Machine-learning estimates, not calculations

surrogate HSE06 hybrid DFT gives C incorporated on the Si sublattice adjacent to Zr incorporated on the Si sublattice in β-silicon nitride [P63/m, no. 176] a binding energy (positive if they attract) (between neutral defects) of 0.73 eV.

ML-predicted HSE06 hybrid DFT predicts that Mg incorporated on the La sublattice adjacent to H at an interstitial site in hexagonal lanthana has a binding energy (positive if they attract) (Mg_La(-1) + H_i(-1) → Mg_La–H_i(-2)) of 0.04 eV.

ML-predicted HSE06 hybrid DFT predicts that Mo on Hf's site next to interstitial Be in HfO2 [Pca21] has a binding energy (positive if they attract) (Mo_Hf(-3) + Be_i(0) → Mo_Hf–Be_i(-3)) of 1.13 eV.

ML-predicted HSE06 hybrid DFT gives a substitutional Pd atom adjacent to H at an interstitial site in germanium a binding energy (positive if they attract) (Pd_Ge(-1) + H_i(+1) → Pd_Ge–H_i(0)) of 1.25 eV.